compound	symmetry	case	theory	remark	change of the net moment by a vacancy [μB]
rhombohedral Ag6RhF12	R-3	neutral missing Ag atom (v_Ag)	ML-r2SCAN+rVV10	-	0.975
BaSnW2O8	P21	neutral O vacancy	ML-r2SCAN+U	-	0.005
AlTiGeO4(SbO4)	P31	neutral O vacancy	ML-HSE	-	-0.003
monoclinic BeIn2SiO6	C2	neutral missing O atom (v_O)	ML-r²SCAN	-	0.003
rhombohedral Er2TeS2	R3m	neutral missing S atom (v_S)	ML-r²SCAN	4f moments left out	0.002
hexagonal Ta12Al3C8	P6_3/mcm	neutral missing Ta atom (v_Ta)	ML-r²SCAN	-	0.000
orthorhombic K3NiAl	Pnma	neutral missing K atom (v_K)	ML-r²SCAN	-	0.041
trigonal Ba2PdBr2	P-3m1	neutral missing Br atom (v_Br)	ML-r2SCAN+rVV10	-	0.963
tetragonal FeNi7	P4/mmm	neutral missing Fe atom (v_Fe)	ML-r²SCAN	-	-2.775
orthorhombic SrDyCuTe3	Cmcm	neutral missing Cu atom (v_Cu)	ML-r2SCAN+rVV10	4f moments left out	0.000
rhombohedral ScAsSe3	R3m	neutral missing Se atom (v_Se)	ML-HSE	-	0.000
Mg3In2O8	C2/m	neutral O vacancy	ML-r²SCAN	-	-0.060
Zr3GeC2	P63/mmc	neutral Ge vacancy	ML-r²SCAN	-	0.000
trigonal CRh2	P-3m1	neutral missing C atom (v_C)	ML-r²SCAN	-	0.001
cubic Co3Ga7	Im-3m	neutral missing Co atom (v_Co)	ML-r²SCAN	-	0.090
trigonal KIr2O6	P-31m	neutral missing O atom (v_O)	ML-r²SCAN	-	0.039